Values estimated by a neural network:

We ran ML-r2SCAN+rVV10 on GdFeBr₃Cl₃ in Cc and found that its mean electron mass is 23.0 m_e.
We ran ML-r2SCAN+rVV10 on amorphous Sb48Sn40In12 oxide (remark: a learned potential made the glass) and found that its formation energy is -1.64 eV/atom.
We ran ML-HSE06 on CdMn6NiO12 in I41/acd and found that its estimated band gap is 1.52 eV.
We ran ML-r²SCAN on LaBi₂O₄Te in P4/mmm (remark: without LO-TO splitting) and found that its top optical phonon is 483 cm-1.